# ML estimates for possibly hypothetical materials

Calculations on Te4Ir5Se2 [C2/m] with ML-DFT (r2SCAN) yield a width of the energy range where the principal components of Re ε differ in sign of 0.000 eV. Calculations on MoAmN3 [C2/c] with ML-DFT (r2SCAN) yield a calculated density of 8.13 g/cc. With ML-r2SCAN+rVV10, we obtain for PaSr2K3Se6 [C2/m] a predicted SOC-corrected minimum direct gap of 1.90 eV. Calculations on Sr7Ni4Au13 [P4/m] with ML-DFT (r2SCAN) yield a universal anisotropy index (5G_V/GR + KV/KR − 6) of 0.53.